Sr3Ga11 (P-3m1)
functional: ML-DFT-r2SCAN
shear modulus of elasticity: 26.9 GPa

Pa4MnSn23S18O32 (R3m, rhombohedral)
functional: ML-DFT-r2SCAN
shear modulus of elasticity: 23.8 GPa